Machine-learning estimates, not calculations

At the ML-predicted r2SCAN+rVV10 level, GaSb(110) (F-43m)/RbCaF3(110) (Pm-3m) shows a W_sep of 0.74 J/m^2.
According to ML-predicted r2SCAN+rVV10, PtF4(100) (Fdd2)/Ga2O3(01-12) (R-3c) has a W_sep of 1.26 J/m^2.